Surrogate-model predictions

## Fm-3m K2Te(110) on Pnma LaLuO3(001)
ML-predicted r2SCAN+rVV10 results
work per unit area to separate the interface into two free surfaces: 0.83 J/m2